fcc Pb(100) on top of tetragonal Cu2HgGeS4(001) by ML-r²SCAN+rVV10 with HSE06 band edges (remark: this method failed a lab check) => n-type Schottky barrier 0.10 eV
Sn2Ir5Be2Ga [P4/mbm] by ML-r2SCAN => E_form -0.32 eV/atom